Estimated by a model fitted to DFT

compound	space group	system	theory	remark	result
β-silicon nitride	-	Si self-interstitial paired with an O interstitial defect	surrogate HSE	shallow levels aren't counted	transition level above valence band (-1/-2) 4.68 eV
monoclinic hafnia	P21/c	Li interstitial defect paired with a Cu interstitial defect	ML-predicted HSE	shallow levels aren't counted	transition level above valence band (+2/0) 4.52 eV